Estimated by a model fitted to DFT

When a pair made of a Mn interstitial and Ba incorporated on the Hf sublattice (Mn_i–Ba_Hf) in m-HfO2 is calculated with ML-HSE (remark: shallow levels aren't counted), the transition level above valence band (-1/-2) is 4 eV.
We ran estimated HSE on a pair made of B incorporated on the Al sublattice and As incorporated on the N sublattice (B_Al–As_N) in wurtzite AlN in P63mc (remark: shallow levels aren't counted) and found that its transition level above valence band (+1/0) is 1.46 eV.
When a pair made of Sr incorporated on the Al sublattice and Se incorporated on the O sublattice (Sr_Al–Se_O) in alpha-Al2O3 in R-3c is calculated with surrogate HSE (remark: shallow levels aren't counted), the transition level above valence band (+1/0) is 2.18 eV.
We ran surrogate HSE on a pair made of Mo incorporated on the Ga sublattice and Lu incorporated on the Ga sublattice (Mo_Ga–Lu_Ga) in monoclinic Ga2O3 (remark: shallow levels aren't counted) and found that its transition level above valence band (+1/0) is 3.13 eV.